Estimated by a model fitted to DFT

P42/mnm MgF2(101)/F-43m AlSb(100) by ML-r2SCAN+rVV10 -> ideal work of separation 0.44 J/m^2
P63/mmc Tm(10-11)/Pm-3n Mo3Ge(111) by ML-r2SCAN+rVV10 -> ideal work of separation 3.74 J/m^2
P2/c ZnWO4(110)/Pnma SrIn2O4(100) by ML-r2SCAN+rVV10 -> ideal work of separation 2.18 J/m^2
P-6m2 MoP(10-10)/I41/amd LuVO4(110) by ML-r2SCAN+rVV10 (remark: this method failed a lab check: work of separation) -> ideal work of separation 0.6 J/m^2
P4/mcc NbTe4(111)/P63/mmc Pm(0001) by ML-r2SCAN+rVV10 -> ideal work of separation 2.25 J/m^2
I4/mmm Y2BiO2(001) on Fm-3m SrS(100) by ML-r2SCAN+rVV10 (remark: this method failed a lab check: work of separation) -> ideal work of separation 0.54 J/m^2
Fm-3m HgPo(100)/Fm-3m SrF2(110) by ML-r2SCAN+rVV10 (remark: this method failed a lab check: work of separation) -> ideal work of separation 0.29 J/m^2
Pm-3m ThRh3(111)/Fm-3m CaSe(100) by ML-r2SCAN+rVV10 (remark: this method failed a lab check: work of separation) -> ideal work of separation 1.26 J/m^2
I41/amd ScPO4(100)/Pnnm CaBr2(010) by ML-r2SCAN+rVV10 -> ideal work of separation 0.55 J/m^2
P63/mmc Re(0001)/Pnma NdBO3(011) by ML-r2SCAN+rVV10 (remark: this method failed a lab check: work of separation) -> ideal work of separation 1.08 J/m^2
Pm-3m Fe4N(110) on I-42d ZnSnSb2(110) by ML-r2SCAN+rVV10 (remark: this method failed a lab check: work of separation) -> ideal work of separation 2.68 J/m^2
R-3m LiPb(11-20)/Fm-3m PbS(110) by ML-r2SCAN+rVV10 (remark: this method failed a lab check: work of separation) -> ideal work of separation 0.82 J/m^2